# Surrogate-model predictions (not calculations)

Within ML-r2SCAN meta-GGA, Mg6HfSr3Si2N10 (P2_1, No. 4) is found to have a distance to the next conduction band of 0.44 eV.